{"formula": "Fe5 V3 Zn2", "sg": "Cm, no. 8", "xc": "ML-r²SCAN", "plasma frequency [eV]": 2.57}